* Rh2NiAl4 [R-3m]: ML-r2SCAN ωp 5.33 eV
* Rh2MnGe(3 0 1) surface [I4/mmm, tetragonal]: ML-r2SCAN γ_surf 1.71 J/m2